Output of a DFT surrogate for known or invented materials (not simulated directly).

monoclinic Sr8Ga9Bi3As3P2 (Cm, No. 8)
functional: ML-r2SCAN+rVV10
enthalpy of formation: -0.80 eV atom⁻¹